Surrogate-model predictions (not simulated directly):

compound & symmetry & functional & estimated band gap [eV] \\
\hline
Ba7Al4Si9 & Fmm2 & ML-r2SCAN & 0.0 \\
Nb5ZrC6 & C2/m, No. 12 & ML-LDA & 0.0 \\